Estimates for ideal, clean interfaces

Q: What does ML-r2SCAN+rVV10 give for Cu2O(111) (Pn-3m)/Sc2O2S(0001) (P6_3/mmc)?
A: The work of separation W_sep is 1.19 J/m².